Values estimated by a neural network for possibly hypothetical materials.

Y₁₆W₁₅O₄₈Re in P1̄ by ML-r²SCAN+U → bulk elastic modulus 183 GPa